Surrogate-model predictions

[ML-r²SCAN+rVV10] Fd-3m LaNi2(111) on Cmce Bi2TeO6(110) (remark: this method failed a lab check: work of separation): work per unit area to separate the interface into two free surfaces = 4.46 J/m²
[ML-r²SCAN+rVV10] orthorhombic YGe3(001) on top of TaN(10-10) (P-6m2): work per unit area to separate the interface into two free surfaces = 1.39 J/m²
[ML-r²SCAN+rVV10] Cmcm ScSi(010) on Fm-3m Pd(111): work per unit area to separate the interface into two free surfaces = 3.9 J/m²
[ML-r²SCAN+rVV10] cubic Al(111) on top of hexagonal TaGe2(10-11): work per unit area to separate the interface into two free surfaces = 2.22 J/m²
[ML-r²SCAN+rVV10] orthorhombic Cu2SnTe3(010) on top of cubic TiRu(110): work per unit area to separate the interface into two free surfaces = 2.2 J/m²
[ML-r²SCAN+rVV10] cubic Ni(110) on top of tetragonal XeF2(101) (remark: this method failed a lab check: work of separation): work per unit area to separate the interface into two free surfaces = 2.58 J/m²
[ML-r²SCAN+rVV10] hexagonal Pt2Si3(0001) on top of cubic PbTe(100) (remark: this method failed a lab check: work of separation): work per unit area to separate the interface into two free surfaces = 1.26 J/m²
[ML-r²SCAN+rVV10] hexagonal LiPd(10-10) on top of orthorhombic PtSi(011): work per unit area to separate the interface into two free surfaces = 2.98 J/m²
[ML-r²SCAN+rVV10] tetragonal Ba3SiO5(110) on top of hexagonal AlN(11-20): work per unit area to separate the interface into two free surfaces = 2.09 J/m²
[ML-r²SCAN+rVV10] rhombohedral BiFeO3(11-20) on top of orthorhombic CdP2(100): work per unit area to separate the interface into two free surfaces = 1.14 J/m²
[ML-r²SCAN+rVV10] Ag(001)/CaWO4(001) stack (remark: this method failed a lab check: a work of adhesion's change between two substrates): reversible work per unit area to separate the interface into two free surfaces = 0.5 J/m²
[ML-r²SCAN+rVV10] Pmna PdP2O6(010) on F-43m AlSb(110): work per unit area to separate the interface into two free surfaces = 0.89 J/m²
[ML-r²SCAN+rVV10] Pm-3m CuAu3(100) on P63/m LaBr3(10-10) (remark: this method failed a lab check: work of separation): work per unit area to separate the interface into two free surfaces = 0.49 J/m²
[ML-r²SCAN+rVV10] Fm-3m CrN(100) on Fm-3m MgO(100): work per unit area to separate the interface into two free surfaces = 3.12 J/m²
[ML-r²SCAN+rVV10] cubic NiAl(110) on top of cubic PdCu3(100): work per unit area to separate the interface into two free surfaces = 3.33 J/m²
[ML-r²SCAN+rVV10] cubic ThN(100) on top of cubic RuAl(111): work per unit area to separate the interface into two free surfaces = 3.86 J/m²
[ML-r²SCAN+rVV10] R-3m PdCoO2(01-12) on Fm-3m Ag(111): work per unit area to separate the interface into two free surfaces = 1.61 J/m²
[ML-r²SCAN+rVV10] cubic Co(100) on top of cubic HfPdSn(110) (remark: this method failed a lab check: work of separation): work per unit area to separate the interface into two free surfaces = 3.73 J/m²
[ML-r²SCAN+rVV10] cubic HfC(100) on top of tetragonal AgGaTe2(110) (remark: this method failed a lab check: work of separation): work per unit area to separate the interface into two free surfaces = 0.72 J/m²
[ML-r²SCAN+rVV10] cubic SrN2O6(110) on top of cubic HfPdSn(110): work per unit area to separate the interface into two free surfaces = 1.83 J/m²
[ML-r²SCAN+rVV10] cubic ZrW2(111) on top of rhombohedral TlBiTe2(0001) (remark: this method failed a lab check: work of separation): work per unit area to separate the interface into two free surfaces = 2.13 J/m²
[ML-r²SCAN+rVV10] orthorhombic Ag2O3(010) on top of cubic Y2Ti2O7(110): work per unit area to separate the interface into two free surfaces = 1.54 J/m²
[ML-r²SCAN+rVV10] orthorhombic La2TiO5(001) on top of monoclinic Bi2In4S9(001): work per unit area to separate the interface into two free surfaces = 1.36 J/m²
[ML-r²SCAN+rVV10] Pm-3m ZrIr3(110) on P4/mbm YB4(100): work per unit area to separate the interface into two free surfaces = 4.36 J/m²
[ML-r²SCAN+rVV10] cubic GaP(100) on top of cubic AlAs(100): work per unit area to separate the interface into two free surfaces = 2.3 J/m²
[ML-r²SCAN+rVV10] cubic KMgF3(110) on top of orthorhombic BaSiN2(010): work per unit area to separate the interface into two free surfaces = 0.45 J/m²
[ML-r²SCAN+rVV10] hexagonal PdTe(0001) on top of cubic InP(111)B (remark: this method failed a lab check: work of separation): work per unit area to separate the interface into two free surfaces = 1.87 J/m²
[ML-r²SCAN+rVV10] cubic Cu(100) on top of hexagonal NbGe2(0001): work per unit area to separate the interface into two free surfaces = 3.17 J/m²
[ML-r²SCAN+rVV10] Pd(111)/baddeleyite-type ZrO2(001) stack (remark: this method failed a lab check: a work of adhesion's change between two substrates): reversible work per unit area to separate the interface into two free surfaces = 1.37 J/m²
[ML-r²SCAN+rVV10] tetragonal Zr2Si(101) on top of hexagonal BeO(10-10) (remark: this method failed a lab check: work of separation): work per unit area to separate the interface into two free surfaces = 1.09 J/m²
[ML-r²SCAN+rVV10] cubic HoAs(100) on top of cubic Ir2P(111): work per unit area to separate the interface into two free surfaces = 2.34 J/m²
[ML-r²SCAN+rVV10] R-3m NaHoS2(0001) on Pbca HfO2(010): work per unit area to separate the interface into two free surfaces = 0.56 J/m²